Formula, Space group, Case, Theory, Remark, Result
Dy2O3 (dysprosium oxide), P-3m1, aluminum atom occupying a dysprosium lattice site, ML-r²SCAN with HSE06 band edges, further charges may be stable; 4f levels left out, transition level above valence band (0/-1) 5.22 eV
CuP4O12, P-1, -, ML-r²SCAN+U, without LO-TO splitting, top optical phonon 1322 cm⁻¹
Nd3WO6(GaO3), P6_3, "neutral tungsten vacancy defect, tungsten-rich environment", ML-r²SCAN, -, defect formation energy 14.81 eV
hexagonal Ti(10-10)/ScTaO4(010) [C2/c] contact, -, -, ML-r²SCAN+rVV10 with HSE06 band edges, this method failed a lab check, electron barrier 0.86 eV
Ba2CaSb2, P-3m1, -, ML-r²SCAN+rVV10, -, bulk modulus 28.9 GPa
C8H4Br3N, P21/c, -, ML-r²SCAN, -, mean electron mass 4.8 electron masses
KMoTeRu6, P-31c, -, ML-HSE06, -, predicted band gap 0.00 eV
InWO, P-3, (3-2-11) face, ML-RPBE, -, adsorption energy of H by RPBE -0.32 eV